Surrogate-model predictions

With ML-estimated HSE, we obtain for As on N's site next to La on Ga's site in wurtzite GaN [P63mc] a binding energy (positive if they attract) (As_N(+1) + La_Ga(+1) → As_N–La_Ga(+2)) of 0.36 eV.